Surrogate-model predictions

{"compound": "SiC", "space_group": "F-43m", "system": "In_Si–V_Si complex with charge 0, 3C", "method": "estimated r2SCAN", "rate-limiting migration barrier [eV]": 5.49}